# A fitted model's guesses

We ran ML-r²SCAN+rVV10 on monoclinic Cu6Sn5 (100)/tetragonal MnGa (001) (remark: this method failed a lab check) and found that its work of separation is 2.83 J m-2.
We ran ML-r²SCAN+rVV10 on Fm-3m K2PdCl6(111) on I4/mmm Sr4As2O(001) (remark: this method failed a lab check) and found that its work of separation is 0.98 J m-2.
We ran ML-r²SCAN+rVV10 on cubic FeRh (110)/cubic CdS (110) (remark: this method failed a lab check) and found that its work of separation is 1.70 J m-2.
When cubic CaSe (100)/cubic CuBr (110) is calculated with ML-r²SCAN+rVV10 (remark: this method failed a lab check), the work of separation is 0.48 J m-2.
When rhombohedral Al4C3 (0001)/hexagonal InGaO3 (0001) is calculated with ML-r²SCAN+rVV10 (remark: this method failed a lab check), the work of separation is 1.16 J m-2.
We ran ML-r²SCAN+rVV10 on cubic SrHg (110)/hexagonal Hf5Al3N (10-10), coincidence cell 3 (remark: this method failed a lab check) and found that its work of separation is 1.87 J m-2.
When cubic Si (100)/rhombohedral Ba3As2O8 (0001) is calculated with ML-r²SCAN+rVV10 (remark: this method failed a lab check), the work of separation is 0.44 J m-2.
We ran ML-r²SCAN+rVV10 on Fm-3m HfN(100) on I4/mmm Ba3In2O6(001) (remark: this method failed a lab check) and found that its work of separation is 2.00 J m-2.
When orthorhombic BaSiO3 (001)/cubic Si (100) is calculated with ML-r²SCAN+rVV10 (remark: this method failed a lab check), the work of separation is 1.00 J m-2.
We ran ML-r²SCAN+rVV10 on Cmcm V2B3(010) on P-3m1 Ge2As2Te5(0001) (remark: this method failed a lab check) and found that its work of separation is 2.42 J m-2.
We ran ML-r²SCAN+rVV10 on cubic ThTe (110)/tetragonal MgF2 (101) (remark: this method failed a lab check) and found that its work of separation is 0.75 J m-2.
When rhombohedral Sb (0001)/tetragonal SrS2 (100) is calculated with ML-r²SCAN+rVV10 (remark: this method failed a lab check), the work of separation is 0.42 J m-2.
We ran ML-r²SCAN+rVV10 on hexagonal TaSi2 (0001)/monoclinic BiVO4 (010) (remark: this method failed a lab check) and found that its work of separation is 1.74 J m-2.
We ran ML-r²SCAN+rVV10 on hexagonal Ru (0001)/orthorhombic TlI (111) (remark: this method failed a lab check) and found that its work of separation is 1.25 J m-2.
We ran ML-r²SCAN+rVV10 on cubic LiBr (100)/orthorhombic Sb2Se3 (100) (remark: this method failed a lab check) and found that its work of separation is 0.20 J m-2.
When P42/nmc Zn3P2(100) on Fm-3m Cs2ZrCl6(110) is calculated with ML-r²SCAN+rVV10 (remark: this method failed a lab check), the work of separation is 0.31 J m-2.
When trigonal CaZn2As2 (10-11)/cubic LiZnN (100) is calculated with ML-r²SCAN+rVV10 (remark: this method failed a lab check), the work of separation is 1.39 J m-2.
We ran ML-r²SCAN+rVV10 on rhombohedral RbErO2 (10-14)/tetragonal Cu2ZnSnS4 (001), coincidence cell 2 (remark: this method failed a lab check) and found that its work of separation is 1.09 J m-2.
We ran ML-r²SCAN+rVV10 on rhombohedral KHoS2 (0001)/cubic BN (110) (remark: this method failed a lab check) and found that its work of separation is 0.23 J m-2.
When R-3m NaN3(01-12) on Pm-3m Ba3SnO(100) is calculated with ML-r²SCAN+rVV10 (remark: this method failed a lab check), the work of separation is 0.53 J m-2.
When cubic ZnSe (100)/rhombohedral Al4C3 (0001) is calculated with ML-r²SCAN+rVV10 (remark: this method failed a lab check), the work of separation is 0.71 J m-2.
When orthorhombic NiSb2 (010)/cubic AlAs (110) is calculated with ML-r²SCAN+rVV10 (remark: this method failed a lab check), the work of separation is 0.88 J m-2.
We ran ML-r²SCAN+rVV10 on P63/mmc V2GaC(0001) on F-43m AlP(100) (remark: this method failed a lab check) and found that its work of separation is 3.68 J m-2.
We ran ML-r²SCAN+rVV10 on tetragonal YB4 (001)/hexagonal CrSb (10-10) (remark: this method failed a lab check) and found that its work of separation is 2.31 J m-2.
When P4/mmm NbIr(101) on P3221 SiO2(01-11) is calculated with ML-r²SCAN+rVV10 (remark: this method failed a lab check), the work of separation is 2.20 J m-2.
We ran ML-r²SCAN+rVV10 on cubic ZrO2 (111)/cubic Y2C3 (110) (remark: this method failed a lab check) and found that its work of separation is 1.72 J m-2.
When F-43m ZnS(110) on I41/a SrZnF4(112) is calculated with ML-r²SCAN+rVV10 (remark: this method failed a lab check), the work of separation is 0.86 J m-2.
We ran ML-r²SCAN+rVV10 on monoclinic Pd7Se2 (100)/cubic Na (111) (remark: this method failed a lab check) and found that its work of separation is 1.91 J m-2.
We ran ML-r²SCAN+rVV10 on monoclinic Ni5Ge3 (100)/orthorhombic ZnSiN2 (100) (remark: this method failed a lab check) and found that its work of separation is 2.38 J m-2.
When cubic Cs2ZrCl6 (111)/orthorhombic RbO (011) is calculated with ML-r²SCAN+rVV10 (remark: this method failed a lab check), the work of separation is 0.23 J m-2.
We ran ML-r²SCAN+rVV10 on Pnma Ni2Si(001) on F-43m ZnS(100) (remark: this method failed a lab check) and found that its work of separation is 1.74 J m-2.
When hexagonal Ti2GaC (0001)/orthorhombic Ca2Sn (100), coincidence cell 2 is calculated with ML-r²SCAN+rVV10 (remark: this method failed a lab check), the work of separation is 1.78 J m-2.